# ML estimates

We ran ML-r2SCAN on Dy2Si3Co (space group R-3m, no. 166) and found that its CIELAB lightness is 76.5. When Pd33Se4 (space group Amm2, no. 38) is calculated with ML-r2SCAN+rVV10, the ω_p,max is 2.88 eV. When a neutral vacancy on the silicon sublattice (v_{Si}) in Co6VSi (space group P4/mmm, no. 123) is calculated with ML-r2SCAN, the ΔM_tot per vacancy is 1.833 μB. When BaAs2O6 (space group P-31m, no. 162) is calculated with ML-r2SCAN, the electron effective mass along c is 0.57 m₀. We ran ML-r2SCAN on IrNiTiZrSm (space group I4/mmm, no. 139) and found that its luminous transmittance of a 10 nm thick film is 24.2 %. When BaSiSeS2 (space group Pnma, no. 62) is calculated with ML-r2SCAN, the width of the largest phonon bandgap is 103 1/cm. When V9In14WO34 (space group I222) is calculated with ML-r2SCAN+U and HSE06, the index of refraction is 2.29. When TiLa5 (space group P2/c, no. 13) is calculated with ML-r2SCAN, the E_coh (SOC) is 3.89 eV per atom. When Ag2In2Zn4AlSc2 (space group P2/m, no. 10) is calculated with ML-r2SCAN, the ε_2 at 3 eV excluding the intraband (Drude) term is 16.4. We ran ML-r2SCAN on CoRh2Pd (space group Pm-3m) and found that its K is 215 GPa. When C13H10I2N2O (space group C2/c, no. 15) is calculated with ML-r2SCAN+rVV10 shifted to the HSE06 gap, the direct absorption edge (α = 10 μm⁻¹) is 4.00 eV. When a (100)-oriented surface of bismuth sulfide bromide (space group Pnma, no. 62) is calculated with ML-r2SCAN+rVV10, the predicted band gap at the surface is 2.13 eV.